1. a-Ga–Ba–O (25.7 at.% Ga, 17.9 at.% Ba and 56.4 at.% O): ML-r2SCAN+rVV10 (remark: a learned potential made the glass) volumetric mass density 5.20 g/cm3
2. a-Na–Hf–B–O (23.9 at.% Na, 13.6 at.% Hf, 9.4 at.% B and 53.2 at.% O): ML-r2SCAN+rVV10 (remark: a learned potential made the glass) volumetric mass density 4.87 g/cm3
3. IrFeB metallic glass (atomic ratio Ir:Fe:B = 60:36:4): ML-DFT-r2SCAN (remark: a learned potential made the glass) volumetric mass density 14.66 g/cm3
4. FeBP metallic glass (atomic ratio Fe:B:P = 78:13:9): ML-DFT-r2SCAN (remark: a learned potential made the glass) volumetric mass density 7.20 g/cm3
5. a-P–Ti–Al–O (25.8 at.% P, 2 at.% Ti, 1.5 at.% Al and 70.7 at.% O): ML-r2SCAN+rVV10 (remark: a learned potential made the glass) volumetric mass density 2.63 g/cm3
6. amorphous Nb16Si16Se41Te27: ML-r2SCAN+rVV10 (remark: a learned potential made the glass) volumetric mass density 4.41 g/cm3
7. a-HfWBiB (atomic ratio Hf:W:Bi:B = 34:21:5:40): ML-DFT-r2SCAN (remark: a learned potential made the glass) volumetric mass density 13.07 g/cm3
8. a-Si–P–K–O (17.1 at.% Si, 12.1 at.% P, 4.4 at.% K and 66.5 at.% O): ML-r2SCAN+rVV10 (remark: a learned potential made the glass) volumetric mass density 2.33 g/cm3
9. a-Zn–Ga–In–Ge–O (19.7 at.% Zn, 9.9 at.% Ga, 8.2 at.% In, 5.2 at.% Ge and 57.1 at.% O): ML-r2SCAN+rVV10 (remark: a learned potential made the glass) volumetric mass density 5.61 g/cm3
10. amorphous La58Ta33Pb9 oxide: ML-r2SCAN+rVV10 (remark: a learned potential made the glass) volumetric mass density 7.17 g/cm3
11. a-Si–Y–Ge–B–O (16.7 at.% Si, 8.9 at.% Y, 5.7 at.% Ge, 4.3 at.% B and 64.5 at.% O): ML-r2SCAN+rVV10 (remark: a learned potential made the glass) volumetric mass density 3.35 g/cm3
12. amorphous Si68Al22Te10 oxide: ML-r2SCAN+rVV10 (remark: a learned potential made the glass) volumetric mass density 2.68 g/cm3
13. amorphous Ti40Ge39Ta14La7 oxide: ML-r2SCAN+rVV10 (remark: a learned potential made the glass) volumetric mass density 4.77 g/cm3
14. a-Hf–Si–Al–O–N (21.8 at.% Hf, 14.3 at.% Si, 5.9 at.% Al, 12.2 at.% O and 45.9 at.% N): ML-r2SCAN+rVV10 (remark: a learned potential made the glass) volumetric mass density 7.20 g/cm3
15. Fe0.4Co0.28Ta0.14B0.18 glass: ML-DFT-r2SCAN (remark: a learned potential made the glass) volumetric mass density 9.79 g/cm3
16. a-Bi–Ge–Zr–O (16.6 at.% Bi, 13 at.% Ge, 6.5 at.% Zr and 63.9 at.% O): ML-r2SCAN+rVV10 (remark: a learned potential made the glass) volumetric mass density 6.62 g/cm3
17. a-Sn–Mg–Ga–O (29 at.% Sn, 3.8 at.% Mg, 2.1 at.% Ga and 65 at.% O): ML-r2SCAN+rVV10 (remark: a learned potential made the glass) volumetric mass density 6.28 g/cm3
18. a-GeSiSe (atomic ratio Ge:Si:Se = 38:17:45): ML-r2SCAN+rVV10 (remark: a learned potential made the glass) volumetric mass density 4.26 g/cm3
19. amorphous Ti44Zr40La16 oxide: ML-r2SCAN+rVV10 (remark: a learned potential made the glass) volumetric mass density 5.04 g/cm3
20. amorphous Si0.11B0.28Te0.61: ML-r2SCAN+rVV10 (remark: a learned potential made the glass) volumetric mass density 4.63 g/cm3
21. a-Lu–Hf–Si–O (17.8 at.% Lu, 16.7 at.% Hf, 1.8 at.% Si and 63.7 at.% O): ML-r2SCAN+rVV10 (remark: a learned potential made the glass) volumetric mass density 9.05 g/cm3
22. a-Si–La–B–O (20.5 at.% Si, 9.7 at.% La, 5.7 at.% B and 64.1 at.% O): ML-r2SCAN+rVV10 (remark: a learned potential made the glass) volumetric mass density 3.57 g/cm3
23. a-Si–K–P–O (25 at.% Si, 11.2 at.% K, 2.3 at.% P and 61.5 at.% O): ML-r2SCAN+rVV10 (remark: a learned potential made the glass) volumetric mass density 2.26 g/cm3
24. a-La–Mg–O (37.7 at.% La, 2.8 at.% Mg and 59.4 at.% O): ML-r2SCAN+rVV10 (remark: a learned potential made the glass) volumetric mass density 6.09 g/cm3